Predictions of a model fitted to DFT (not simulated directly):

Formula  Theory  Remark  Estimated band gap excluding tail states [eV]
a-Si<sub>21</sub>Se<sub>79</sub> (at.%)  ML-DFT-HSE06  a learned potential made the glass  2.6